Crystal  Space group  System  Theory  Remark  Result
cubic W3Pd  Pm-3n  (2 1 1) face  ML-DFT-r2SCAN  -  work function 4.5 eV
monoclinic Sc29Ta8Ag43  C2/m  -  ML-DFT-r2SCAN  -  bulk modulus 99 GPa
tetragonal Ca6Dy2Mg6Sn9Rh6  I4/mmm  -  ML-DFT-r2SCAN  -  phonon-limited resistivity at 300 K 40 μΩ cm
monoclinic Cs3Ca2US6  C2/m  temperature: 300  ML-r2SCAN+rVV10  -  mean lattice thermal conductivity with one isotope of each element at 300 K by the Boltzmann equation in r2SCAN 2.3 W/(m K)
amorphous (ZrO2)0.907(La2O3)0.055(B2O3)0.038  -  -  ML-r2SCAN+rVV10  a learned potential made the glass  formation energy -3.6 eV/atom
Mg4ZrN4  P-1  V on Zr's site  ML-r2SCAN with HSE06 band edges  further charges may be stable  transition level above valence band (0/-1) 2.6 eV
monoclinic CaRuSb  Cm  (1 1 1) face  ML-DFT-PBEsol  -  work function 3.3 eV
1L HfSe2 supported on Mg(10-10)  -  -  ML-r2SCAN+rVV10 with HSE06 band edges  this method failed a lab check  electron barrier 0.2 eV